ML-r2SCAN meta-GGA predicts that ScMg12 (I4/mmm, no. 139) has a hydrostatic bulk modulus of 41 GPa. ML-r2SCAN meta-GGA gives BiCuPtS4 (Imma, no. 74) a hydrostatic bulk modulus of 82 GPa. ML-r2SCAN meta-GGA predicts that Sn3TiAl8 (R3m, no. 160) has a hydrostatic bulk modulus of 79 GPa. ML-r2SCAN meta-GGA gives Pt2Sn (Pnma) a hydrostatic bulk modulus of 175 GPa. ML-r2SCAN meta-GGA gives La3Ru2Ti4 (C2/m, no. 12) a hydrostatic bulk modulus of 64 GPa. ML-r2SCAN+U predicts that LuV(P2O7)2 (P1) has a hydrostatic bulk modulus of 48 GPa. ML-r2SCAN meta-GGA gives Hf2PtGe (P2_1/m, no. 11) a hydrostatic bulk modulus of 160 GPa. ML-r2SCAN meta-GGA predicts that CaZnNF (P4/nmm, no. 129) has a hydrostatic bulk modulus of 98 GPa. ML-r2SCAN meta-GGA gives MgRh2Sn2 (Pmmn, no. 59) a hydrostatic bulk modulus of 121 GPa. ML-r2SCAN meta-GGA gives SrCaNi2Sn2 (Amm2, no. 38) a hydrostatic bulk modulus of 55 GPa. ML-r2SCAN meta-GGA predicts that Ba20Al6Ga15Fe4 (R-3m) has a hydrostatic bulk modulus of 29 GPa. ML-r2SCAN meta-GGA predicts that MgZnS2 (Pmc21) has a hydrostatic bulk modulus of 67 GPa.